Q: What does ML-HSE06 on a learned potential's paths give for zinc interstitial migration in ZnGeP$_{2}$ (I$\bar{4}$2d) (ion charge: 2, path: the easiest)?
A: The migration barrier is 0.4 eV.

Q: What does ML-r2SCAN on a learned potential's paths give for Be migration by the interstitial mechanism in VPdBe (Pnma) (path: the easiest)?
A: The migration barrier is 0.6 eV.

Q: What does ML-r2SCAN+rVV10 on a learned potential's paths give for lanthanum interstitial migration in LaGaTeO$_{6}$ (P312) (ion charge: 3, path: the easiest)?
A: The migration barrier is 1.6 eV.

Q: What does ML-r2SCAN on a learned potential's paths give for boron vacancy migration in MnB$_{2}$ (P6/mmm) (path: the easiest)?
A: The migration barrier is 0.9 eV.

Q: What does ML-r2SCAN+U on a learned potential's paths give for scandium vacancy migration in Mn$_{2}$Sc$_{2}$O$_{7}$ (Fd$\bar{3}$m) (ion charge: 3, path: the easiest)?
A: The migration barrier is 2.1 eV.

Task: estimate the ML-r2SCAN on a learned potential's paths result for aluminum vacancy migration in Rb$_{2}$Al$_{4}$SnTe$_{8}$ (C2) (ion charge: 1, path: the easiest).
Answer: migration barrier 1.0 eV

Task: estimate the ML-HSE06 on a learned potential's paths result for tellurium interstitial migration in HgIn$_{2}$Te$_{4}$ (I$\bar{4}$) (path: the easiest).
Answer: migration barrier 0.4 eV

Task: estimate the ML-r2SCAN on a learned potential's paths result for lanthanum vacancy migration in LaMgPt$_{2}$Ga (I$\bar{4}$m2) (path: the easiest).
Answer: migration barrier 2.2 eV

Task: estimate the ML-r2SCAN on a learned potential's paths result for gadolinium vacancy migration in KGdSiO$_{4}$ (Pnma) (ion charge: 1, path: the easiest).
Answer: migration barrier 2.6 eV

Task: estimate the ML-r2SCAN on a learned potential's paths result for fluorine interstitial migration in LiNpBeF$_{6}$ (Fm$\bar{3}$m) (ion charge: -1, path: the easiest).
Answer: migration barrier 0.4 eV

Q: What does ML-r2SCAN+rVV10 on a learned potential's paths give for sulfur interstitial migration in Sc$_{5}$Se$_{6}$S$_{2}$ (P4$_{3}$32) (path: the easiest)?
A: The migration barrier is 0.7 eV.

Q: What does ML-HSE06 on a learned potential's paths give for O migration by the vacancy mechanism in Cd2GeO4 (Imma) (charge: -2, path: the easiest)?
A: The migration barrier is 0.8 eV.

Q: What does ML-r2SCAN+rVV10 on a learned potential's paths give for Cs migration by the interstitial mechanism in Cs2S3 (Cmc21) (charge: 1, path: the easiest)?
A: The migration barrier is 0.2 eV.

Task: estimate the ML-HSE06 on a learned potential's paths result for magnesium vacancy migration in CsMg$_{6}$Nb$_{3}$P$_{4}$O$_{24}$ (C2/m) (ion charge: 2, path: the easiest).
Answer: migration barrier 1.6 eV

Q: What does ML-HSE06 on a learned potential's paths give for lithium vacancy migration in LiH$_{3}$C$_{5}$O$_{3}$S (P$\bar{1}$) (ion charge: 1, path: the easiest)?
A: The migration barrier is 0.7 eV.

Q: What does ML-r2SCAN on a learned potential's paths give for oxygen vacancy migration in SrTiO$_{3}$ (P4bm) (ion charge: -2, path: the easiest)?
A: The migration barrier is 0.4 eV.